ML-HSE06 + spin-orbit coupling gives ZnS0.3125Te0.6875/In0.1875Al0.8125As on InP(001) (remark: this method failed a lab check) an electron barrier from the first layer into the second of -0.06 eV.

ML-r2SCAN with HSE06 band edges gives an AuPb2/Cd2SeTe(001) Schottky contact (remark: this method failed a lab check) an electron barrier of 0.06 eV.

ML-r2SCANh gives Bi2SeO6 in Cmce an electronic permittivity of 5.60.

ML-r2SCAN+U gives Ni10O9(OH)2 in C2 a hole mass of 3.13 m_e.

ML-r2SCAN meta-GGA gives a (10-2)-oriented surface of Na3BN2 in P21/c (from the bulk band edges) an ionization potential of 2.68 eV.

ML-r2SCAN+U+rVV10 gives SrMnMo3N3F14 in P21/c (remark: without LO-TO splitting) a highest zone-center phonon frequency of 1182 cm⁻¹.

ML-r2SCAN meta-GGA gives Mn2Al9 in P42/mnm a bulk modulus of 93 GPa.

ML-r2SCAN meta-GGA gives the (110) surface of CuS2 in Pa-3 a surface energy of 0.45 J/m².